Within ML-DFT-r2SCAN, tetragonal titanium niobium selenide (Ti<sub>3</sub>Nb<sub>2</sub>Se<sub>2</sub>) [I4/mmm, #139] is found to have a states at the Fermi level of 0.64 per eV per atom.
monoclinic barium tin lanthanum sulfide (Ba<sub>2</sub>SnLaS<sub>4</sub>) [P2/m, #10] was studied in ML-r2SCAN+rVV10, where its states at the Fermi level equals 0.29 per eV per atom.
Within ML-DFT-r2SCAN, Mn6Co5Pt [Immm] is found to have a states at the Fermi level of 0.66 per eV per atom.
Within ML-DFT-r2SCAN, monoclinic Zn-Ga-Co-Sn compound Zn<sub>5</sub>Ga<sub>4</sub>Co<sub>5</sub>Sn<sub>8</sub> [C2/m, #12] is found to have a states at the Fermi level of 0.32 per eV per atom.
monoclinic strontium rhodium carbide (Sr<sub>6</sub>Rh<sub>2</sub>C) [P2<sub>1</sub>/c, #14] was studied in ML-DFT-r2SCAN, where its states at the Fermi level equals 0.54 per eV per atom.
Lu12Be2Fe7Ge9 [Pmm2] was studied in ML-DFT-r2SCAN, where its states at the Fermi level equals 0.40 per eV per atom.
Within ML-DFT-r2SCAN, SrAuScSe3 [P21/m] is found to have a states at the Fermi level of 0.021 per eV per atom.
Within ML-DFT-r2SCAN, tetragonal Li<sub>3</sub>CeZn<sub>9</sub>Cd<sub>4</sub>Pt<sub>5</sub> [I4/mmm, #139] is found to have a states at the Fermi level of 0.36 per eV per atom.
hexagonal Y-Pt compound Y<sub>7</sub>Pt<sub>3</sub> [P6<sub>3</sub>mc, #186] was studied in ML-DFT-r2SCAN, where its states at the Fermi level equals 1.0 per eV per atom.
tetragonal Zn-Fe-Pd compound Zn<sub>2</sub>Fe<sub>2</sub>Pd [P4/mbm, #127] was studied in ML-DFT-r2SCAN, where its states at the Fermi level equals 0.48 per eV per atom.
monoclinic Ca<sub>3</sub>YBe<sub>2</sub>Sn<sub>13</sub>Rh<sub>4</sub> [Cm, #8] was studied in ML-DFT-r2SCAN, where its states at the Fermi level equals 0.35 per eV per atom.
Within ML-DFT-r2SCAN, CoSn2Ir9 [P4/mmm] is found to have a states at the Fermi level of 0.71 per eV per atom.
monoclinic zirconium indium selenide (Zr<sub>6</sub>InSe<sub>2</sub>) [P2<sub>1</sub>/c, #14] was studied in ML-DFT-r2SCAN, where its states at the Fermi level equals 0.64 per eV per atom.
Within ML-DFT-r2SCAN, orthorhombic nickel cobalt vanadium sulfide (NiCoVS<sub>4</sub>) [Imma, #74] is found to have a states at the Fermi level of 0.51 per eV per atom.
tetragonal CsCo<sub>2</sub>AsTe [I4mm, #107] was studied in ML-DFT-r2SCAN, where its states at the Fermi level equals 0.46 per eV per atom.
Within ML-DFT-r2SCAN, tetragonal Y-Cu-Pd compound Y<sub>2</sub>Cu<sub>2</sub>Pd [P4/mbm, #127] is found to have a states at the Fermi level of 0.66 per eV per atom.